# Surrogate-model predictions for materials that may not exist (not simulated directly)

Formula & Functional & Remark & n-type Schottky barrier [eV] \\
\hline
Hf$_5$Si$_3$/Si(100) interface, with Er segregated at the interface & ML-r2SCAN with HSE06 band edges & this method failed a lab check; 4f levels left out & 0.24 \\
ScGe/Si(111) interface & ML-r2SCAN with HSE06 band edges & this method failed a lab check & 0.27 \\
ErAs/Si(111) interface & ML-r2SCAN with HSE06 band edges & this method failed a lab check; 4f levels left out & 0.38 \\
Cr/Ge(110) interface & ML-r2SCAN with HSE06 band edges & this method failed a lab check & 0.46 \\
MgAu on 4H-SiC(0001) & ML-r2SCAN with HSE06 band edges & this method failed a lab check & 1.45 \\
Al/diamond(110) interface & ML-r2SCAN with HSE06 band edges & this method failed a lab check & 4.43 \\
ZrPd3 on SiGe(001) & ML-r2SCAN with HSE06 band edges & this method failed a lab check & 0.67 \\
Be$_5$Au/Si(111) interface, with Ba segregated at the interface & ML-r2SCAN with HSE06 band edges & this method failed a lab check & 0.46 \\
MgAu on InAs(001) & ML-r2SCAN with HSE06 band edges & this method failed a lab check & -0.48 \\
YPt2 on diamond(001) & ML-r2SCAN with HSE06 band edges & this method failed a lab check & 4.25 \\
V$_2$AlC/GaN(000$\bar{1}$) interface & ML-r2SCAN with HSE06 band edges & this method failed a lab check & 0.40 \\
TiIr/InAlP$_2$(001) interface & ML-r2SCAN with HSE06 band edges & this method failed a lab check & 0.96 \\